{"formula": "largely disordered BeTa/SiO2 gate stack", "xc": "ML-r2SCAN meta-GGA", "remark": "a learned potential made the glass", "unrelaxed work of separation [J/m²]": 2.96}
{"formula": "In0.5Al0.125Ga0.375As/In0.1875Ga0.8125As0.5Sb0.5 heterojunction grown on GaSb(001)", "xc": "ML-HSE06+SOC", "remark": "this method failed a lab check", "electron barrier from the first layer into the second [eV]": 0.20}
{"formula": "Ni2 O6 Os1 Tl1", "sg": "C2", "xc": "ML-PBE0", "energy of formation [eV/atom]": -1.04}
{"formula": "B1 In7 La24 O48", "sg": "Cm", "xc": "ML-HSE06 hybrid DFT", "predicted band gap [eV]": 4.04}